# Predictions of a model fitted to DFT for possibly hypothetical materials (not calculations)

With ML-r2SCAN meta-GGA, we obtain for HfMgMnRu in F-43m, cubic a formation energy per atom of -0.21 eV per atom.
Calculations on Bi2K2S6U in C2/m, monoclinic with ML-r²SCAN+rVV10 yield a formation energy per atom of -1.18 eV per atom.